monoclinic K$_{9}$RaAc$_{6}$La$_{3}$Te$_{20}$ [#4]; ML-DFT (r2SCAN); r2SCAN-calculated gap in the absence of spin-orbit effects 1.58 eV
YH$_{2}$(111) (Fm$\bar{3}$m)/NiS(11$\bar{2}$0) (R3m); ML-r²SCAN+rVV10; smallest cross-interface atomic separation 1.91 Å
monoclinic La$_{6}$Ga$_{11}$NbO$_{28}$ [#5], $\mathrm{Zr_{La}}$; ML-hybrid DFT (HSE06) (remark: further charges may be stable); (+/0) charge transition level below the CBM 0.92 eV
cubic Y$_{3}$InGa$_{10}$Bi$_{2}$O$_{24}$ [#230]; ML-DFT (r2SCAN); R (below E$_{g}$) 0.119
rhombohedral Sc$_{3}$Rh$_{4}$Sb [#166]; ML-DFT (r2SCAN); optical reflectivity R at 633 nm 46.6 %
tetragonal Er$_{10}$Si$_{3}$Ag$_{2}$S$_{11}$ [#82]; ML-r²SCAN+rVV10; Debye temperature θ$_{D}$ 306 K
triclinic RbCr$_{4}$As$_{3}$O$_{12}$F$_{9}$ [#2]; ML-r²SCAN+U; magnetisation μ$_{0M}$ 0.190 T
triclinic Mn$_{4}$Co$_{7}$Ir [#2]; ML-DFT (r2SCAN); estimated electronic band gap E$_{g}$ with SOC included 0.00 eV
I41/amd Sn(100) on Fm-3m MnO(100); ML-r²SCAN+rVV10 with HSE06 band edges (remark: this method failed a lab check); p-type Schottky barrier 1.49 eV
AgMnCl3 [P63/mmc]; ML-r²SCAN+U; rate of change of the band gap with pressure 10 meV/GPa
triclinic Y$_{2}$TaTe$_{5}$ [#2]; ML-r²SCAN+rVV10; electronic density of states N(E$_{F}$) with SO coupling 0.234 per eV per atom
orthorhombic H$_{3}$BaRhO$_{6}$ [#59]; ML-DFT (r2SCAN); specific isochoric heat capacity c$_{v}$ at T = 298 K 0.502 J/g·K
rhombohedral SrCo$_{2}$Mo$_{3}$As$_{4}$O$_{21}$ [#166]; ML-r²SCAN+U; energy of the next same-spin conduction band above the lowest conduction band 0.01 eV
monoclinic Ti$_{2}$GaSi [#4]; ML-DFT (r2SCAN); imaginary part of the interband dielectric function at 1 eV 29.4
spinel CoRh$_{2}$O$_{4}$; ML-DFT (r2SCAN); energetic preference for ferromagnetism over the lowest-lying alternative ordering -10 meV per magnetic atom
trigonal Ba$_{3}$Sc$_{2}$RuO$_{9}$ [#164]; ML-DFT (r2SCAN); E$_{coh}$ per atom 5.93 eV/atom